cubic SiGe(110)/orthorhombic Cs$_2$S$_3$(010), lattice match 2 / ML-r2SCAN+rVV10 (remark: this method failed a lab check) / work per unit area to separate the interface into two free surfaces: 0.5 J/m²
(2 0 $\bar{1}$)-oriented Ba$_2$Sb$_6$O$_{15}$(CO$_3$)$_2$ surface (space group C2/m), from the bulk band edges / ML-r2SCAN / ionization energy: 7.7 eV
Co$_2$PdSi$_2$ (space group P4/mbm) / ML-r2SCAN / modulus of rigidity (G): 87 GPa
c-boron nitride, nitrogen vacancy hopping, ion charge: -3, path: the easiest / ML-r2SCAN on a learned potential's paths / migration barrier: 4.6 eV
ScAlZn$_{10}$Re$_2$ (space group P2$_1$3) / ML-r2SCAN / compression modulus: 129 GPa
CsYMgS3 (space group P21), (30-4) surface / ML-r2SCAN+rVV10 / specific surface energy: 0.5 J/m²
HoNbO4 (space group C2/m) / ML-r2SCAN (remark: without LO-TO splitting) / highest-frequency Γ mode without LO–TO splitting: 881 cm⁻¹
CsRu2P2 (space group I4/mmm) / ML-PBEsol / compression modulus: 58 GPa
GaCu$_3$Mo$_2$SO$_{12}$ (space group P$\bar{1}$) / ML-r2SCAN / electron band mass: 7 m0
(10$\bar{1}$1)-oriented TaCN$_3$ surface (space group R$\bar{3}$) / ML-r2SCAN+rVV10 / specific surface energy: 0.8 J/m²
P-doped Al at 700 K / ML-r2SCAN / Gibbs energy of GB segregation: -0.6 eV
YPrO$_3$ (space group Pnma) / ML-r2SCAN (remark: without LO-TO splitting) / highest-frequency Γ mode without LO–TO splitting: 615 cm⁻¹
tetragonal Mo$_3$B$_2$(100) contact on cubic HfO$_2$(111) / ML-r2SCAN+rVV10 with HSE06 band edges (remark: this method failed a lab check) / n-type Schottky barrier: 1.7 eV
(1 $\bar{1}$ 2)-oriented Y$_2$Zr$_2$Te$_3$Se$_2$S$_2$ surface (space group P$\bar{1}$) / ML-r2SCAN / ionization energy: 5.6 eV
amorphous Ge28Se64Te8 / ML-r2SCAN+rVV10 (remark: a learned potential made the glass) / formation energy: -0.2 eV atom⁻¹
Hf(0001) on top of C-terminated Ti$_3$AlC(111) (antiperovskite type) / ML-r2SCAN+rVV10 (remark: this method failed a lab check) / reversible work per unit area to separate the interface into two free surfaces: 4.8 J/m²